P-6m2 ZrTe(11-20) on Fm-3m GeTe(100) by ML-r²SCAN+rVV10 with HSE06 band edges (remark: this method failed a lab check) -> electron barrier 0.27 eV
tetragonal TiSb₂ (110)/cubic Si (110) contact by ML-r²SCAN+rVV10 with HSE06 band edges (remark: this method failed a lab check) -> electron barrier 0.51 eV
orthorhombic Y₃Ge₅ (001)/tetragonal ZnSnAs₂ (110) contact by ML-r²SCAN+rVV10 with HSE06 band edges (remark: this method failed a lab check) -> electron barrier 0.15 eV
cubic Co (111)/cubic GeTe (100) contact, fit 2 by ML-r²SCAN+rVV10 with HSE06 band edges (remark: this method failed a lab check) -> electron barrier 0.25 eV
Fm-3m Al(110) on P3121 GaPO4(10-12), fit 2 by ML-r²SCAN+rVV10 with HSE06 band edges (remark: this method failed a lab check) -> electron barrier 1.81 eV
tetragonal MoSi₂ (001)/orthorhombic ScAlO₃ (100) contact by ML-r²SCAN+rVV10 with HSE06 band edges (remark: this method failed a lab check) -> electron barrier 2.09 eV
cubic ThSe (100)/orthorhombic BaSiO₃ (001) contact by ML-r²SCAN+rVV10 with HSE06 band edges (remark: this method failed a lab check) -> electron barrier 0.78 eV
tetragonal MoB (001)/orthorhombic CaSc₂O₄ (100) contact by ML-r²SCAN+rVV10 with HSE06 band edges (remark: this method failed a lab check) -> electron barrier 2.42 eV
tetragonal PaAs₂ (001)/cubic BaO (100) contact by ML-r²SCAN+rVV10 with HSE06 band edges (remark: this method failed a lab check) -> electron barrier 1.51 eV
hexagonal VB₂ (101̄1)/monoclinic V₂Se₉ (110) contact by ML-r²SCAN+rVV10 with HSE06 band edges (remark: this method failed a lab check) -> electron barrier 0.76 eV
hexagonal Zr₃Al₃C₅ (0001)/hexagonal CuAlO₂ (101̄0) contact by ML-r²SCAN+rVV10 with HSE06 band edges (remark: this method failed a lab check) -> electron barrier 1.25 eV
tetragonal ZrH₂ (101)/rhombohedral GaBO₃ (101̄1) contact by ML-r²SCAN+rVV10 with HSE06 band edges (remark: this method failed a lab check) -> electron barrier 1.70 eV
hexagonal Sr (101̄1)/rhombohedral Y₆WO₁₂ (112̄0) contact by ML-r²SCAN+rVV10 with HSE06 band edges (remark: this method failed a lab check) -> electron barrier 0.26 eV
cubic NdSe (100)/trigonal Hf₂N₂S (0001) contact by ML-r²SCAN+rVV10 with HSE06 band edges (remark: this method failed a lab check; 4f levels left out) -> electron barrier -0.22 eV
hexagonal Ta₃AlC₂ (0001)/orthorhombic Nd₂S₃ (101) contact, fit 3 by ML-r²SCAN+rVV10 with HSE06 band edges (remark: this method failed a lab check; 4f levels left out) -> electron barrier -0.17 eV
cubic Pt (111)/cubic Sc₄C₃ (100) contact by ML-r²SCAN+rVV10 with HSE06 band edges (remark: this method failed a lab check) -> electron barrier 0.97 eV